NaTiZn3CdBO8 in P-42_1m, No. 113 / ML-r2SCANh / static k value 10